Formula & Method & Remark & Unrelaxed work of separation [J/m²] \\
\hline
FeNi on amorphous HfO2 & ML-DFT-r2SCAN & a learned potential made the glass & 2.00 \\
crystalline Ag$_3$Re in contact with a-HfO$_2$ & ML-DFT-r2SCAN & a learned potential made the glass & 0.85 \\